Estimated by a model fitted to DFT

According to ML-estimated DFT-HSE06, interstitial C next to interstitial Na in C (Fd-3m) (remark: shallow levels aren't counted) has an acceptor level (-/0) below Ec of 1.8 eV.
At the ML-DFT-HSE06 level, the C–Ca complex (Cᵢ–Ca_Ga) in β-Ga₂O₃ (remark: shallow levels aren't counted) shows a double donor level (+/2+) below Ec of 3.86 eV.
According to surrogate DFT-HSE06, the Li–vacancy complex (Liᵢ–Vac_Ga) in GaN (remark: shallow levels aren't counted) has a donor level (0/+) below Ec of 2.53 eV.